Surrogate-model predictions

With ML-predicted HSE06 hybrid DFT, we obtain for a scandium–scandium defect pair (ScZn–ScZn) in B4 ZnO an association energy for (Sc_Zn-Sc_Zn)^•• formed from Sc_Zn^• + Sc_Zn^• (positive if bound) of -0.4 eV.

Calculations on F on C's site next to O on C's site in 3C-SiC (F-43m) with ML-predicted HSE06 hybrid DFT (remark: shallow levels aren't counted) yield a charge-state transition level (5+/3+) referenced to the VBM of 0.1 eV.

Calculations on a tungsten–aluminum defect pair (WHf–AlHf) in HfZrO4 (Pc, No. 7) (ordered alloy structure) with estimated HSE06 hybrid DFT (remark: shallow levels aren't counted) yield a charge-state transition level (-/2-) referenced to the VBM of 4.85 eV.

With ML-HSE06 hybrid DFT, we obtain for La on Al's site next to Ti on Al's site in wurtzite AlN (P63mc) (remark: shallow levels aren't counted) a charge-state transition level (0/-) under the CBM of 0.73 eV.

With surrogate HSE06 hybrid DFT, we obtain for silicon-vacancy-assisted migration of silicon-site titanium in diamond-cubic Si (Fd-3m, No. 227) (q=0) a migration barrier of 2.01 eV.

With surrogate HSE06 hybrid DFT, we obtain for Se on O's site next to interstitial C in rhombohedral LaAlO3 (R-3c) (remark: shallow levels aren't counted) a charge-state transition level (0/-) referenced to the VBM of 3.91 eV.

With ML-estimated HSE06 hybrid DFT, we obtain for P on Al's site next to interstitial K in α-Al2O3 (R-3c) (remark: shallow levels aren't counted) a charge-state transition level (3+/+) referenced to the VBM of 4.26 eV.

With ML-HSE06 hybrid DFT, we obtain for hafnium-vacancy-assisted migration of hafnium-site copper in polar orthorhombic HfO2 (Pca2_1, No. 29) (q=-6) a migration barrier of 2.37 eV.

With ML-estimated HSE06 hybrid DFT, we obtain for a vacancy–beryllium defect pair (VIn–BeIn) in bixbyite In2O3 (Ia-3, No. 206) an association energy for (Be_In-V_In)^• formed from Be_In^• + V_In^× (positive if bound) of 1.45 eV.

Calculations on a niobium–gallium defect pair (NbZr–GaO) in m-ZrO2 with ML-HSE06 hybrid DFT yield an association energy for (Ga_O-Nb_Zr)^• formed from Ga_O^× + Nb_Zr^• (positive if bound) of 0.85 eV.

Calculations on a sodium–lithium defect pair (Na_i–Li_i) in cubic InP (F-43m, No. 216) with ML-predicted HSE06 hybrid DFT yield an association energy for (Li_i-Na_i)^•• formed from Li_i^• + Na_i^• (positive if bound) of -0.27 eV.

Calculations on a nickel–aluminum defect pair (Ni_i–Al_Zr) in ZrSiO4 (I4_1/amd, No. 141) with surrogate HSE06 hybrid DFT yield an association energy for (Al_Zr-Ni_i)′ formed from Al_Zr′ + Ni_i^× (positive if bound) of 0.54 eV.

Calculations on a zinc–fluorine defect pair (ZnSi–FN) in sinoite (Si2N2O) with ML-estimated HSE06 hybrid DFT yield an association energy for (F_N-Zn_Si)′′ formed from F_N^× + Zn_Si′′ (positive if bound) of 1.01 eV.

Calculations on Mo_i diffusion in α-quartz GeO2 (P3_121, No. 152) (q=+2) with ML-estimated r2SCAN meta-GGA yield a migration barrier of 1.27 eV.

Calculations on Al on Ge's site next to a vacancy of Si in zinc-blende SiGe (F-43m) (an ordered alloy) with estimated HSE06 hybrid DFT yield an association energy for EF at midgap (positive if bound) of 0.56 eV.

With ML-estimated HSE06 hybrid DFT, we obtain for an oxygen–germanium defect pair (OS–GeW) in tungstenite (WS2) (P6_3/mmc, No. 194) an association energy for neutral defects (positive if bound) of 0.1 eV.